- amorphous SiO2/HfO2 with an oxide layer of 50% W and 50% V: ML-DFT-r2SCAN (remark: a learned potential made the glass; this method failed a lab check; the HfO2 is largely crystalline) Vth shift -0.221 V
- monoclinic Pt5In2S6 in P2_1/c, point defect P_S: ML-DD-RSH-CAM (remark: further charges may be stable) transition level ε(0/−1) measured from the VBM 0.00 eV
- PbMgSe2 in R-3m: ML-DFT-r2SCAN elastic shear modulus 31.5 GPa
- TiCu2Al on top of Si(110), with As segregated at the interface: ML-DFT-r2SCAN areal energy density of the interface 0.82 J/m^2
- rhombohedral V15AsSi8O56 in R3: ML-DFT-r2SCAN formation energy per atom -2.53 eV/atom
- (021)-oriented monoclinic La3GaBi2O9 surface in Cc: an ML model of the study of adsorption in HSE06 (starting from r²SCAN's structures) OH adsorption energy (HSE06) 0.95 eV
- rhombohedral Ag3HgRu4O12 in R3: ML-r²SCAN, quasi-harmonic to first order r²SCAN orientation-averaged coefficient of linear thermal expansion at 300 K 7.0 ppm/°C
- cubic Ga2Fe2SbP in F-43m: ML-DFT-r2SCAN average linear thermal expansion coefficient at 300 K 11.8 ppm/°C
- (201)-oriented monoclinic Sr2La2O5 surface in C2/m: ML-DFT-r2SCAN E_vac − E_VBM 4.23 eV
- β-AlInxGa1−xO3 (x = 0.25)–β-(InxGa1−x)2O3 (x = 0.125) heterointerface, coherently strained to (−201)-oriented β-Al1.25In0.25Ga0.5O3: an ML model of a dielectric-dependent hybrid+SOC (remark: this method failed a lab check) valence band lineup (β-AlIn0.25Ga0.75O3 measured from β-In0.25Ga1.75O3) -0.21 eV
- orthorhombic Bi2OSe2 in Ibam: ML-r²SCAN+rVV10 hole eff. mass 0.52 m_e
- Ho3Co4Ni2Ge9 in Immm: ML-DFT-r2SCAN (remark: without LO-TO splitting) highest Γ-point phonon frequency 314 1/cm